formula, space group, case, theory, remark, result
MgS0.4375Se0.375Te0.1875/AlGaP (68.75% Al) interface on a (001) GaP substrate, -, -, ML-HSE06 + SOC, this method failed a lab check, conduction band discontinuity ΔE_c (positive if higher in Al0.6875Ga0.3125P) -0.1 eV
Hg4SiTe6, P213, -, ML-r2SCAN meta-GGA, -, formation energy per atom -0.1 eV/atom
TlAtO2, #13, -, ML-r2SCAN+U, -, m_e* 0.4 m0
Ti2CrIr5, #55, -, ML-r2SCAN meta-GGA, -, formation energy per atom -0.7 eV/atom
Cu(110)/cubic antiperovskite Ba3BiN(110) stack, -, -, ML-r2SCAN+rVV10, this method failed a lab check, W_sep 1.2 J/m^2
SrAg2ThS4, #23, "(001) slab, from the bulk band edges", ML-r2SCAN meta-GGA, -, VBM depth below vacuum 4.8 eV
amorphous Fe68Hf23Co9, -, -, ML-r2SCAN meta-GGA, a learned potential made the glass; the modulus is about 15% above a fully relaxed glass's, Young's modulus (Y) 131 GPa
BaSr2Ti2GeO9, #123, -, ML-r2SCAN meta-GGA, -, effective mass of a hole (m*_h) 1.9 m0
GaSb/AlAs0.375Sb0.625 on GaSb(001), -, -, ML-HSE06 + SOC, this method failed a lab check, conduction band discontinuity ΔE_c (positive if higher in AlAs0.375Sb0.625) 0.2 eV
Ba0.5Sr0.5HfO3/LaAl0.5Y0.5O3 interface on a (001) LaAl0.5Y0.5O3 substrate, -, -, an ML model of a dielectric-dependent hybrid + SOC, this method failed a lab check, conduction band discontinuity ΔE_c (positive if higher in LaAl0.5Y0.5O3) 1.2 eV
Ba2Rh2Si, #15, (100) slab, ML-r2SCAN meta-GGA, -, WF 2.2 eV
MgSi2Sb2, #1, -, ML-r2SCAN+rVV10, -, predicted energy gap 0.3 eV
GaAs0.375Sb0.625/In0.0625Ga0.9375As0.6875Sb0.3125 on In0.25Al0.75As(001), -, -, ML-HSE06 + SOC, this method failed a lab check, conduction band discontinuity ΔE_c (positive if higher in In0.0625Ga0.9375As0.6875Sb0.3125) -0.2 eV
Fm-3m Al(111) on P63/mmc Ti2GaC(0001), -, -, ML-r2SCAN+rVV10, this method failed a lab check, W_sep 3.8 J/m^2
Cr in the Ni matrix (T = 750 K), -, -, ML-r2SCAN meta-GGA, -, free energy of grain boundary segregation -0.2 eV
Sb2S3, P21/c, (010) surface, ML-r2SCAN+rVV10, -, VBM depth below vacuum 5.9 eV